Machine-learning estimates, not calculations

[ML-r2SCAN+rVV10] ErSb(100) on TiC(100): work of separation W_sep = 1.64 J/m2
[ML-r2SCAN+rVV10] VIr₃(100) on Tc(101̄0): work of separation W_sep = 6.2 J/m2